{"formula": "hexagonal InN(10-10)/cubic Rb2S(111) heterojunction", "xc": "ML-r2SCAN+rVV10 with HSE06 band edges", "valence offset (film less substrate) [eV]": 0.59}
{"formula": "Ba2Sb4As2P", "sg": "Pmm2", "xc": "ML-r2SCAN+rVV10", "energy of formation [eV/atom]": -0.57}
{"formula": "VS2/ML WS2 junction", "xc": "ML-r2SCAN+rVV10", "unrelaxed work of separation [J/m²]": 0.32}
{"formula": "Hg0.1875Cd0.125Mg0.6875S/GaAs0.9375Sb0.0625, (110) orientation, at the in-plane lattice constant of GaAs", "xc": "ML-HSE06+SOC", "remark": "this method failed a lab check", "hole barrier from the first layer into the second [eV]": -1.95}
{"formula": "Sc3Ga2", "sg": "P222_1", "xc": "ML-DFT-r2SCAN", "plasma frequency [eV]": 1.46}
{"formula": "CaLa3(001) surface", "sg": "P4/nmm", "xc": "an ML model of the study of adsorption in HSE06+D4 (starting from r2SCAN's structures)", "adsorption energy of F by HSE06+D4 [eV]": -2.91}
{"formula": "K6Ba2SrTi3O12", "sg": "Pmn2_1", "xc": "ML-DFT-r2SCAN", "electronic permittivity": 2.95}
{"formula": "SrTe", "sg": "Fm-3m", "case": "F replacing Te, in the growth that favours it most", "xc": "ML-r2SCAN+rVV10 with HSE06 band edges", "remark": "further charges may be stable", "formation energy with Fermi level in mid gap [eV]": 0.43}
{"formula": "ordered Li2Al0.5Ga0.5SiAs3", "sg": "Pna2_1", "xc": "ML-r2SCAN+D4", "estimated band gap [eV]": 1.45}
{"formula": "double perovskite Ca3WO6(10-1)/trigonal SiO2(10-10) heterojunction", "xc": "ML-r2SCAN+rVV10 with HSE06 band edges", "valence offset (film less substrate) [eV]": 1.26}
{"formula": "Sc6PdPt", "sg": "I4/mmm", "xc": "ML-DFT-r2SCAN", "bulk modulus [GPa]": 78}
{"formula": "cubic CaS(100)/SiO2(001) (P4_12_12) heterojunction, fit 4", "xc": "ML-r2SCAN+rVV10 with HSE06 band edges", "valence offset (film less substrate) [eV]": 2.65}